Estimated by a model fitted to DFT

When La on Hf's site next to interstitial Na in monoclinic HfO2 (P21/c) is calculated with ML-hybrid DFT (HSE06), the binding energy (positive if they attract) (La_Hf(-1) + Na_i(-1) → La_Hf–Na_i(-2)) is 0.12 eV.